Machine-learning estimates for known or invented materials.

ML-r2SCAN with HSE06's shift gives amorphous SiO2-Ta2O5 (molar ratio 87:13) (remark: a learned potential made the glass; this method failed a lab check) a predicted Tauc band gap of 5.48 eV. ML-r2SCAN with HSE06's shift gives amorphous In2O3–HfO2–WO3 (43.9 mol% In2O3, 38.8 mol% HfO2, 17.3 mol% WO3) (remark: a learned potential made the glass; this method failed a lab check) a predicted Tauc band gap of 3.54 eV. ML-r2SCAN with HSE06's shift gives amorphous GeO2-TiO2-SiO2 (molar ratio 56:38:6) (remark: a learned potential made the glass; this method failed a lab check) a predicted Tauc band gap of 4.64 eV. ML-r2SCAN with HSE06's shift predicts that amorphous Ti91Ge9 oxide (remark: a learned potential made the glass; this method failed a lab check) has a predicted Tauc band gap of 4.03 eV. ML-r2SCAN with HSE06's shift gives amorphous TeO2-HfO2 (molar ratio 87:13) (remark: a learned potential made the glass; this method failed a lab check) a predicted Tauc band gap of 3.61 eV. ML-r2SCAN with HSE06's shift gives amorphous Si30S24Te46 (remark: a learned potential made the glass; this method failed a lab check) a predicted Tauc band gap of 1.38 eV. ML-r2SCAN with HSE06's shift gives amorphous HfO2-Lu2O3-La2O3 (molar ratio 88.9:8.3:2.8) (remark: a learned potential made the glass; this method failed a lab check) a predicted Tauc band gap of 5.51 eV. ML-r2SCAN with HSE06's shift gives amorphous SiO2–Al2O3–SrO–MgO (69.3 mol% SiO2, 11.7 mol% Al2O3, 10.1 mol% SrO, 8.9 mol% MgO) (remark: a learned potential made the glass; this method failed a lab check) a predicted Tauc band gap of 6.57 eV. ML-r2SCAN with HSE06's shift gives amorphous S40As32Se28 (remark: a learned potential made the glass; this method failed a lab check) a predicted Tauc band gap of 1.84 eV. ML-r2SCAN with HSE06's shift gives amorphous La65Ta35 oxide (remark: a learned potential made the glass; this method failed a lab check) a predicted Tauc band gap of 5.14 eV. ML-r2SCAN with HSE06's shift gives amorphous HfO2–Y2O3–TiO2 (73 mol% HfO2, 12.4 mol% Y2O3, 14.6 mol% TiO2) (remark: a learned potential made the glass; this method failed a lab check) a predicted Tauc band gap of 4.43 eV. ML-r2SCAN with HSE06's shift gives amorphous SiO2–B2O3–Al2O3 (84.4 mol% SiO2, 9.8 mol% B2O3, 5.8 mol% Al2O3) (remark: a learned potential made the glass; this method failed a lab check) a predicted Tauc band gap of 7.67 eV. ML-r2SCAN with HSE06's shift predicts that amorphous Al2O3–SiO2–HfO2–MgO (31.6 mol% Al2O3, 38.2 mol% SiO2, 21.1 mol% HfO2, 9.2 mol% MgO) (remark: a learned potential made the glass; this method failed a lab check) has a predicted Tauc band gap of 6.11 eV. ML-r2SCAN with HSE06's shift predicts that amorphous Sb8P7Se85 (remark: a learned potential made the glass; this method failed a lab check) has a predicted Tauc band gap of 1.36 eV. ML-r2SCAN with HSE06's shift gives amorphous HfO2–SiO2–Al2O3 (67.7 mol% HfO2, 24.7 mol% SiO2, 7.5 mol% Al2O3) (remark: a learned potential made the glass; this method failed a lab check) a predicted Tauc band gap of 5.76 eV. ML-r2SCAN with HSE06's shift predicts that amorphous HfO2-TiO2-SiO2 (molar ratio 61:30:9) (remark: a learned potential made the glass; this method failed a lab check) has a predicted Tauc band gap of 4.32 eV. ML-r2SCAN with HSE06's shift predicts that amorphous Sb46In29S25 (remark: a learned potential made the glass; this method failed a lab check) has a predicted Tauc band gap of 0.27 eV. ML-r2SCAN with HSE06's shift predicts that amorphous Si68Zn23S9 oxide (remark: a learned potential made the glass; this method failed a lab check) has a predicted Tauc band gap of 5.22 eV. ML-r2SCAN with HSE06's shift gives amorphous Hf5Sb7Nb57S31 (remark: a learned potential made the glass; this method failed a lab check) a predicted Tauc band gap of 2.69 eV. ML-r2SCAN with HSE06's shift gives amorphous Ge61S35Se4 (remark: a learned potential made the glass; this method failed a lab check) a predicted Tauc band gap of 0.59 eV. ML-r2SCAN with HSE06's shift predicts that amorphous Si54Sc46 oxide (remark: a learned potential made the glass; this method failed a lab check) has a predicted Tauc band gap of 6.03 eV. ML-r2SCAN with HSE06's shift predicts that amorphous HfO2–La2O3–Ta2O5–Sc2O3 (85.7 mol% HfO2, 7.4 mol% La2O3, 3.4 mol% Ta2O5, 3.4 mol% Sc2O3) (remark: a learned potential made the glass; this method failed a lab check) has a predicted Tauc band gap of 5.29 eV. ML-r2SCAN with HSE06's shift gives amorphous SnO2–TiO2–In2O3 (78.1 mol% SnO2, 15 mol% TiO2, 7 mol% In2O3) (remark: a learned potential made the glass; this method failed a lab check) a predicted Tauc band gap of 2.77 eV. ML-r2SCAN with HSE06's shift gives amorphous Se38In33Te24Ge5 (remark: a learned potential made the glass; this method failed a lab check) a predicted Tauc band gap of 0.98 eV.